Estimates, from a fitted model

Columns: ML-estimated bulk modulus [GPa]; ML-estimated enthalpy of formation [eV/atom]; ML-estimated thermal conductivity κ [W/(cm K)]; ML-estimated Debye temperature [K]; ML-estimated coefficient of thermal expansion [10⁻⁶/K]
Li2GeAsO5: 75 -2.04 0.047 506 12.3
Ca3P2: 48 -1.28 0.039 364 14.9
Ag2SrO2: 77 -1.33 0.014 238 15.3
Be2Sm2SiO7: 160 -3.50 0.035 569 7.9
GeW22: 320 0.01 0.40 355 5.4
Os4Ru: 390 -0.03 0.9 477 5.1
MgSrGa: 35 -0.33 0.15 256 20.1
HoO: 150 -3.12 0.25 361 11.5